Estimates for ideal, clean interfaces

Crystal  Method  Work of separation [J/m²]
Fm-3m NiSi2(111) on P-62m Pd2Si(0001)  ML-estimated r²SCAN+rVV10  3.1